Neural-network predictions for known or invented materials

With ML-r²SCAN, we obtain for GdPdSb (space group F-43m) a minimum phonon thermal conductivity of 0.58 W/(m K).
With ML-r²SCAN+U, we obtain for NiTiF6 (space group P-1) a minimum phonon thermal conductivity of 1.0 W/(m K).
With ML-r²SCAN, we obtain for SrPdGe3 (space group I4mm) (remark: probably metallic, and in good metals electrons carry most of the heat) a minimum phonon thermal conductivity of 0.65 W/(m K).
Calculations on Y2AuZn3Ga4 (space group P-4m2) with ML-r²SCAN (remark: probably metallic, and in good metals electrons carry most of the heat) yield a minimum phonon thermal conductivity of 0.72 W/(m K).
With ML-r²SCAN, we obtain for K2AmBi2O7 (space group R-3m) a minimum phonon thermal conductivity of 0.83 W/(m K).
Calculations on Nb2Ni3O (space group P63/mmc) with ML-r²SCAN (remark: probably metallic, and in good metals electrons carry most of the heat) yield a minimum phonon thermal conductivity of 1.4 W/(m K).
Calculations on LaYIrPd (space group F-43m) with ML-r²SCAN (remark: probably metallic, and in good metals electrons carry most of the heat) yield a minimum phonon thermal conductivity of 0.48 W/(m K).
With ML-r²SCAN, we obtain for CaNiCo2 (space group P41) (remark: probably metallic, and in good metals electrons carry most of the heat) a minimum phonon thermal conductivity of 0.9 W/(m K).
With ML-r²SCAN+rVV10, we obtain for As2Se (space group R-3m) (remark: probably metallic, and in good metals electrons carry most of the heat) a minimum phonon thermal conductivity of 0.51 W/(m K).
With ML-r²SCAN, we obtain for CaCoNiAs2 (space group I-4m2) (remark: probably metallic, and in good metals electrons carry most of the heat) a minimum phonon thermal conductivity of 0.9 W/(m K).
Calculations on K2CeSe3 (space group C2/m) with ML-r²SCAN+rVV10 yield a minimum phonon thermal conductivity of 0.43 W/(m K).
Calculations on ScY5N6 (space group C2/m) with ML-r²SCAN yield a minimum phonon thermal conductivity of 1.7 W/(m K).
Calculations on BaMn2P2 (space group I4/mmm) with ML-r²SCAN yield a minimum phonon thermal conductivity of 0.72 W/(m K).
Calculations on Hf3Cr9CuGe12Pt3 (space group I4mm) with ML-r²SCAN (remark: probably metallic, and in good metals electrons carry most of the heat) yield a minimum phonon thermal conductivity of 0.9 W/(m K).
With ML-r²SCAN, we obtain for NiIr4 (space group I4/m) (remark: probably metallic, and in good metals electrons carry most of the heat) a minimum phonon thermal conductivity of 1.1 W/(m K).
Calculations on LuPd2Ag3 (space group P6/mmm) with ML-r²SCAN (remark: probably metallic, and in good metals electrons carry most of the heat) yield a minimum phonon thermal conductivity of 0.64 W/(m K).
With ML-r²SCAN, we obtain for Sr2CaSO6 (space group Fm-3m) a minimum phonon thermal conductivity of 1.5 W/(m K).
Calculations on Ca2RuB10 (space group Pbam) with ML-r²SCAN (remark: probably metallic, and in good metals electrons carry most of the heat) yield a minimum phonon thermal conductivity of 2.5 W/(m K).
Calculations on CaLaAg4 (space group F-43m) with ML-r²SCAN (remark: probably metallic, and in good metals electrons carry most of the heat) yield a minimum phonon thermal conductivity of 0.50 W/(m K).
Calculations on Nb3PdN (space group Pm-3m) with ML-r²SCAN (remark: probably metallic, and in good metals electrons carry most of the heat) yield a minimum phonon thermal conductivity of 1.2 W/(m K).
Calculations on Mg4RhPtZn2 (space group P-6m2) with ML-r²SCAN (remark: probably metallic, and in good metals electrons carry most of the heat) yield a minimum phonon thermal conductivity of 0.78 W/(m K).
Calculations on sodium zinc orthosilicate (space group Pmn21) with ML-r²SCAN yield a minimum phonon thermal conductivity of 1.3 W/(m K).
Calculations on InTiSbO6 (space group P-31c) with ML-r²SCAN+U yield a minimum phonon thermal conductivity of 1.5 W/(m K).
With ML-r²SCAN, we obtain for Ca2Rh3AuGa4 (space group P-4m2) (remark: probably metallic, and in good metals electrons carry most of the heat) a minimum phonon thermal conductivity of 0.62 W/(m K).